Y(0001)/rutile-type MgF₂(110) interface; ML-r2SCAN+rVV10 with HSE06 band edges; electron injection barrier: 1.87 eV